Estimated by a model fitted to DFT

Calculations on a single W atom replacing Hf in the first coordination shell of the Na_Hf substitutional defect in o-HfO2 in Pca21 with ML-HSE06 (remark: shallow levels aren't counted) yield a transition level for +1/-1 relative to the VBM of 1.23 eV.
With surrogate HSE06, we obtain for P on La's site next to P on O's site in hexagonal La2O3 (remark: shallow levels aren't counted) a thermodynamic +5/+3 level above the valence band of 2.29 eV.
With estimated HSE06, we obtain for the B_Mo-Li_Mo complex in 2H-MoS2 in P63/mmc (remark: shallow levels aren't counted) a -1/-2 thermodynamic level (from VBM) of 0.69 eV.
With ML-estimated HSE06, we obtain for the 1NN complex of an interstitial O atom with Ti at a site normally held by Ga in zinc-blende GaAs (remark: shallow levels aren't counted) a (+1/0) level measured from the valence band maximum of 0.75 eV.
With ML-predicted HSE06, we obtain for the Nb_Be-P_O complex in wurtzite BeO in P63mc (remark: shallow levels aren't counted) a +5/+4 ionization level above the VBM of 0.37 eV.
With surrogate HSE06, we obtain for Si at a site normally held by La and the Cr interstitial on neighbouring sites in rhombohedral LaAlO3 (remark: shallow levels aren't counted) a thermodynamic charge transition level (+1/0) from the valence band of 4.42 eV.
Calculations on the Ca_Al-Fe_Al complex in wurtzite AlN with ML-predicted HSE06 (remark: shallow levels aren't counted) yield a (+1/0) level measured from the valence band maximum of 0.46 eV.
With surrogate HSE06, we obtain for a complex of Ag replacing a Ga atom and N at an O site in InGaZnO4 in P2/m (an ordered alloy) (remark: shallow levels aren't counted) a transition level above valence band (+3/+2) of 1.18 eV.
With ML-estimated HSE06, we obtain for In on Si's site next to Sb on Si's site in Si2N2O in Cmc21 (remark: shallow levels aren't counted) a transition level above valence band (0/-2) of 4.53 eV.
With surrogate HSE06, we obtain for Cr at an interstitial site adjacent to Si on the In sublattice in zinc-blende InP (remark: shallow levels aren't counted) a location of ε(+2/+1) above the valence band edge of 0.68 eV.
With ML-HSE06, we obtain for a nearest-neighbor pair of tin substituting for silicon and hafnium at a silicon site in beta-Si3N4 in P63/m (remark: shallow levels aren't counted) a transition level above valence band (0/-2) of 3.99 eV.
With ML-predicted HSE06, we obtain for interstitial Be next to interstitial Cl in diamond cubic Si in Fd-3m (remark: shallow levels aren't counted) a location of ε(+1/0) above the valence band edge of 1.13 eV.